Formula, Symmetry, Method, C66 [GPa]
monoclinic Y₂C₂O, C2/c, ML-r2SCAN meta-GGA, 50
tetragonal AuPd₂Y₂, P4/mbm, ML-r2SCAN meta-GGA, 36
CaGaMn, Pnma, ML-r2SCAN meta-GGA, 40
orthorhombic YCu₅, Cmmm, ML-r2SCAN meta-GGA, 40
triclinic IrAlSrO₅, P1̄, ML-r2SCAN meta-GGA, 64
orthorhombic RuPdNb₂, Cmmm, ML-r2SCAN meta-GGA, 88
orthorhombic Cr₅K, Pnma, ML-r2SCAN meta-GGA, 29
tetragonal Sr₄NbTi₃, P4/mmm, ML-r2SCAN meta-GGA, 15
monoclinic SnZnS, P2₁/m, ML-r2SCAN+rVV10, 19
orthorhombic Pt₂NiSr₂, Immm, ML-r2SCAN meta-GGA, 49
monoclinic MoNbTh₂C₃, Cm, ML-r2SCAN meta-GGA, 91
CaLa7Y4Ti15Hg9, P4/mmm, ML-r2SCAN meta-GGA, 36
tetragonal CuPdSrGe₂, I4̄m2, ML-r2SCAN meta-GGA, 27
orthorhombic Co₅Ni₃B₅Ir₂, Pnnm, ML-r2SCAN meta-GGA, 140
Ba2InAl3Sn4, P-4m2, ML-r2SCAN meta-GGA, 16
monoclinic Zn₄Te₂SeS, Cm, ML-r2SCAN+rVV10 and r2SCAN, 23